formula; space group; theory; B/G
La3Ir2Cu2Ge4; Immm; ML-r2SCAN; 1.78
cubic OsHoRa2Si6; Fm-3m; ML-r2SCAN; 1.59